1. Ta7V8NO32 (C2/m): ML-r2SCAN+U ε_s 35.9
2. C₄H₆FeO₆ (P2₁2₁2₁, no. 19): ML-r2SCAN and r2SCAN+rVV10 ε_s 4.78
3. HfVO₅ (P2/c, no. 13): ML-r2SCAN+U and HSE06 ε_s 13.3
4. Rb₂BiCl₅ (Cmc2₁, no. 36): ML-HSE06 hybrid DFT ε_s 9.6
5. CuAlTe2 (I-42d): ML-r2SCAN meta-GGA ε_s 10.0
6. BaBi₃Fe₃HfO₁₂ (R3, no. 146): ML-r2SCAN+U and HSE06 ε_s 42.9
7. PbReO₄F (P1̄, no. 2): ML-PBEsol+U ε_s 14.1
8. NiWCo₂Sb₂ (I4̄2d, no. 122): ML-r2SCAN meta-GGA ε_s 32.3
9. Al₃V₂Ga₂O₁₀ (Cc, no. 9): ML-r2SCAN+U and PBEsol+U ε_s 13.9
10. NaGaO₂ (P4₁2₁2, no. 92): ML-r2SCAN meta-GGA ε_s 6.51
11. CeMgScSbN₄ (P3̄m1, no. 164): ML-r2SCANh ε_s 40.3
12. MnFeS₂ (P4̄m2, no. 115): ML-r2SCAN+U+rVV10 and HSE06 ε_s 9.9
13. Na₃BiSb₂S₆ (P1̄, no. 2): ML-r2SCAN meta-GGA ε_s 28.7
14. CaLuCuS₃ (Cmcm, no. 63): ML-PBEsol+U ε_s 16.1
15. Si2Sn3GeO12 (Cc): ML-r2SCAN and r2SCAN+rVV10 ε_s 10.1
16. La₂O₂(SO₄) (I4̄2m, no. 121): ML-r2SCANh ε_s 13.4
17. Cd3MgS4 (P-43m): ML-r2SCAN meta-GGA ε_s 8.2
18. double perovskite Ca₂AlTaO₆: ML-r2SCAN meta-GGA ε_s 21.5
19. Li₃Ca₂NbN₄ (C2/c, no. 15): ML-HSE06 hybrid DFT ε_s 14.7
20. Gd3NCl6 (P-1): ML-r2SCAN meta-GGA ε_s 10.8
21. ordered In₀.₂₅Al₀.₇₅P (Cm, no. 8): ML-r2SCAN meta-GGA ε_s 10.2
22. Rb₂ThBr₆ (Fm3̄m, no. 225): ML-r2SCAN and r2SCAN+rVV10 ε_s 7.6
23. Cs₃HfF₇ (Cm, no. 8): ML-r2SCANh ε_s 7.4
24. Li₂CdSiTe₄ (I4̄2m, no. 121): ML-r2SCAN+rVV10 ε_s 8.9
25. Mg₁₃TaVO₂₀ (P6̄m2, no. 187): ML-r2SCAN+U and HSE06 ε_s 13.3
26. LiBa3RuO6 (Pm): ML-r2SCAN and HSE06 ε_s 18.0
27. LiLaO₂ (P2₁/c, no. 14): ML-r2SCAN meta-GGA ε_s 22.5
28. BiHfVO6 (P21212): ML-r2SCAN, with HSE06's ε∞ ε_s 33.3
29. Li₃Nb₃Cr₂Pd₂O₁₅ (P3̄1c, no. 163): ML-r2SCAN and PBEsol+U ε_s 31.1
30. K2ThSi3O9 (P63/m): ML-r2SCANh ε_s 7.8
31. RaPbF4 (C2/m): ML-r2SCAN and r2SCAN+rVV10 ε_s 16.3
32. LiCa4B3N6 (Im-3m): ML-r2SCAN meta-GGA ε_s 13.7